Values estimated by a neural network for real and hypothetical materials (not simulated directly)

Calculations on Ba2Cu3GaSn4 intermetallic (space group #115) with ML-r²SCAN yield an Im ε_inter at ħω = 2 eV of 16.4. With ML-r2SCAN+rVV10, we obtain for Ba5As2O2 (space group #123) a hole mass parallel to the c-axis of 0.93 m₀. Calculations on Ni4Pt5 intermetallic (space group #139) with ML-r²SCAN yield a density of states at the Fermi level of 0.99 per eV per atom. Calculations on the (001) surface of SrCdSn (space group Pnma) (from the bulk band edges) with ML-r²SCAN yield a CBM depth below vacuum of 2.99 eV. Calculations on CrZr2As6 (space group C2/m) with ML-r2SCAN+rVV10 yield a constant-volume specific heat (Cv, 298 K) of 0.307 J/g·K. With ML-r2SCAN+U, we obtain for SrZn5Mn4Ga2O16 (space group Pm) a density of 5.54 g cm⁻³. Calculations on V2SiSe4 (space group Fd-3m) with ML-r²SCAN yield a density of 5.02 g cm⁻³. Calculations on Ba4AsPO (space group #107) with ML-r²SCAN yield a vibrational free energy at 1000 K of -512 meV/atom. Calculations on Al2Ga4SiAg5 (space group #188) with ML-r²SCAN yield a bandgap calculated with spin–orbit coupling (SOC) of 0.00 eV. Calculations on La4Mn3O12 (space group P-1) with ML-r²SCAN yield an Eg (r2SCAN, no SOC) of 1.62 eV. With ML-r2SCAN shifted to the HSE06 gap, we obtain for YLuCu2O2S2 (space group #99) a photon energy hν at the 1 per micron onset of direct absorption of 2.63 eV. Calculations on Co2Pd5 intermetallic (space group #12) with ML-r²SCAN yield a Drude plasma energy (maximum over directions) of 5.39 eV. Calculations on H21C19IN2O3 (space group #14) with ML-r2SCAN+rVV10 yield a conduction-band density-of-states effective mass of 8.8 m₀. Calculations on Cs3InCu2O2 (space group Pm) with ML-r2SCAN+rVV10 shifted to the HSE06 gap yield a predicted optical absorption onset relative to Eg of 0.199 eV. With ML-r²SCAN, we obtain for MgPt6 intermetallic (space group #63) an Im ε_inter at ħω = 5 eV of 5.11. With ML-r²SCAN, we obtain for Ti2Zn2Si (space group Fdd2) a density of states at the Fermi level of 0.595 per eV per atom. Calculations on BiMnNa2Se5 (bismuth manganese sodium selenide) (space group #36) with ML-r2SCAN+rVV10 yield a saturation magnetization of 0.138 T. With ML-r²SCAN, we obtain for Zr2B3 (zirconium boride) (space group #194) a density of 6.17 g cm⁻³. With ML-r2SCAN+rVV10 and r2SCAN, we obtain for Sr4Au2AsP (space group #10) an IIR of the strongest band of 712 km/mol. Calculations on chalcopyrite CuTlSe2 with ML-r²SCAN yield a vibrational free energy at 100 K of 13.8 meV/atom. With ML-r²SCAN, we obtain for CeReP2 (cerium rhenium phosphide) (space group #166) a cohesive energy per atom of 5.62 eV per atom. With ML-r²SCAN, we obtain for Cs4Zn3F10 (space group I4/mmm) an ab-plane effective electron mass of 0.47 m₀. With ML-r²SCAN, we obtain for MgZr5Te3 (space group P63/mcm) an Im ε_inter at ħω = 2 eV of 19.7. Calculations on HfZrCu (space group P4/mmm) with ML-r²SCAN yield an Im ε_inter at ħω = 1.25 eV of 31.9. With ML-r²SCAN, we obtain for Cs4RbCe3O12 (cesium rubidium cerium oxide) (space group #1) a separation between the lowest conduction band and the next one of the same spin of 0.11 eV. With ML-r2SCAN+U, we obtain for KV3(SO4)2(OH)6 (space group #166) a Curie–Weiss temperature of 33 K. Calculations on Bi4P4PdRh3 (space group #14) with ML-r²SCAN yield a vibrational free energy at 100 K of 27.7 meV/atom. With ML-r²SCAN, we obtain for V6In4Pd2Pt15 intermetallic (space group #5) a P(EF) of 16 %. Calculations on Na2H13C9N11O4 (space group R-3) with ML-r2SCAN+rVV10 shifted to the HSE06 gap yield a refractive index in the long-wavelength limit of 1.65. With ML-r2SCAN+U+rVV10, we obtain for C10Sn26Co3N4O20P4 (space group P-1) a magnetic moment per atom of 0.001 μB per atom. Calculations on Nb3Pt on Ge(110) with ML-r2SCAN with HSE06 band edges (remark: this method failed a lab check) yield an EF − Ev at the interface of 0.12 eV. Calculations on LaSmRhZn intermetallic (space group #216) with ML-r²SCAN yield an average speed of sound of 1.77 km/s.